Machine-learning estimates for materials that may not exist (not simulated directly)

1. monoclinic Ba2PV3O11 [P21/c, no. 14]: ML-DFT (r2SCAN) effective mass of electrons 22 mₑ
2. ScInTe3 [Cmc21], Cr on In's site, in the growth that favours it most: ML-r²SCAN+rVV10 with HSE06 band edges (remark: further charges may be stable) defect formation energy at mid-gap 0.8 eV